ML-r2SCAN shifted to the HSE06 gap+SOC predicts that tetragonal Rb2Se4U (space group I4/mmm, tetragonal) has a direct absorption coefficient at 589 nm of 21 per μm.

ML-r2SCAN+rVV10 shifted to the HSE06 gap predicts that monoclinic BaCl2H6Mg4O3 (space group P2/m, monoclinic) has a direct absorption coefficient at 589 nm of 0 per μm.

ML-r2SCAN+U+rVV10 shifted to the HSE06 gap predicts that Tc3SeBr7 (space group P3m1) has a direct absorption coefficient at 589 nm of 8 per μm.

ML-r2SCAN+rVV10 shifted to the HSE06 gap gives monoclinic I6MgOs (space group C2/m, monoclinic) a direct absorption coefficient at 589 nm of 15 per μm.

ML-r2SCAN+U+rVV10 shifted to the HSE06 gap gives monoclinic Br8Fe2Mn (space group Cm, monoclinic) a direct absorption coefficient at 589 nm of 0 per μm.

ML-r2SCAN shifted to the HSE06 gap gives trigonal AlBMoO6 (space group P-31c, trigonal) a direct absorption coefficient at 589 nm of 0 per μm.

ML-r2SCAN shifted to the HSE06 gap predicts that tetragonal NaNpO4Rb (space group I4mm, tetragonal) has a direct absorption coefficient at 589 nm of 0 per μm.

ML-r2SCAN+rVV10 shifted to the HSE06 gap predicts that monoclinic CaGe2O6Zn (space group C2/c, monoclinic) has a direct absorption coefficient at 589 nm of 0 per μm.

ML-r2SCAN shifted to the HSE06 gap gives monoclinic CuLa8Nd2O16 (space group P21/c, monoclinic) a direct absorption coefficient at 589 nm of 0 per μm.

ML-r2SCAN+rVV10 shifted to the HSE06 gap predicts that Ga2SnI6 (space group R3) has a direct absorption coefficient at 589 nm of 0 per μm.

ML-r2SCAN+rVV10 shifted to the HSE06 gap gives C22H28N2O2Cr2 (space group C2) a direct absorption coefficient at 589 nm of 0 per μm.

ML-r2SCAN shifted to the HSE06 gap predicts that tetragonal F4NaSc (space group I41/a, tetragonal) has a direct absorption coefficient at 589 nm of 0 per μm.

ML-r2SCAN+rVV10 shifted to the HSE06 gap predicts that Mg6Cd4I6Br5Cl9 (space group R3) has a direct absorption coefficient at 589 nm of 0 per μm.

ML-r2SCAN shifted to the HSE06 gap gives monoclinic Br3Ca4H9Tm2 (space group Pm, monoclinic) a direct absorption coefficient at 589 nm of 12 per μm.

ML-r2SCAN shifted to the HSE06 gap predicts that monoclinic Bi2In3O24Sb3Sc2Sr6 (space group P21, monoclinic) has a direct absorption coefficient at 589 nm of 0 per μm.

ML-r2SCAN shifted to the HSE06 gap predicts that monoclinic CsO12P4Pr (space group P21, monoclinic) has a direct absorption coefficient at 589 nm of 0 per μm.

ML-r2SCAN shifted to the HSE06 gap predicts that K2TaF8 (space group P21) has a direct absorption coefficient at 589 nm of 0 per μm.

ML-r2SCAN shifted to the HSE06 gap gives tetragonal BaCu4La2O16Sr3Ta2 (space group I4/mcm, tetragonal) a direct absorption coefficient at 589 nm of 0 per μm.

ML-r2SCAN shifted to the HSE06 gap gives tetragonal Mg3MnSe4 (space group I-42m, tetragonal) a direct absorption coefficient at 589 nm of 0 per μm.

ML-r2SCAN shifted to the HSE06 gap predicts that monoclinic Bi2InLi8O12Tl (space group P2, monoclinic) has a direct absorption coefficient at 589 nm of 0 per μm.

ML-r2SCAN+U shifted to the HSE06 gap predicts that tetragonal Br9Li2Tl3U (space group I-4, tetragonal) has a direct absorption coefficient at 589 nm of 0 per μm.

ML-r2SCAN+rVV10 shifted to the HSE06 gap predicts that Ge18H18Br2O10 (space group P1) has a direct absorption coefficient at 589 nm of 0 per μm.

ML-r2SCAN+U shifted to the HSE06 gap gives monoclinic Mn2O16Sr3V4Zn (space group C2, monoclinic) a direct absorption coefficient at 589 nm of 0 per μm.

ML-r2SCAN shifted to the HSE06 gap predicts that trigonal As2CaO8Pd (space group P-3, trigonal) has a direct absorption coefficient at 589 nm of 0 per μm.

ML-r2SCAN shifted to the HSE06 gap predicts that monoclinic NaO4SbZn (space group Pm, monoclinic) has a direct absorption coefficient at 589 nm of 0 per μm.

ML-r2SCAN+U shifted to the HSE06 gap predicts that gamma-LiO5V2 has a direct absorption coefficient at 589 nm of 0 per μm.

ML-r2SCAN+rVV10 shifted to the HSE06 gap gives C16H12Cl2N4Ga (space group P-1) a direct absorption coefficient at 589 nm of 0 per μm.

ML-r2SCAN shifted to the HSE06 gap+SOC predicts that cubic GdLiPtSn (space group F-43m, cubic) has a direct absorption coefficient at 589 nm of 49 per μm.

ML-r2SCAN shifted to the HSE06 gap predicts that triclinic AgAsCaO4 (space group P-1, triclinic) has a direct absorption coefficient at 589 nm of 0 per μm.

ML-r2SCAN shifted to the HSE06 gap gives hexagonal As3ClO12Ra5 (space group P63/m, hexagonal) a direct absorption coefficient at 589 nm of 0 per μm.

ML-r2SCAN shifted to the HSE06 gap gives rhombohedral INa2O6Sc (space group R-3, rhombohedral) a direct absorption coefficient at 589 nm of 0 per μm.

ML-r2SCAN+rVV10 shifted to the HSE06 gap predicts that monoclinic B2Br7Ge20H12La2 (space group C2, monoclinic) has a direct absorption coefficient at 589 nm of 8 per μm.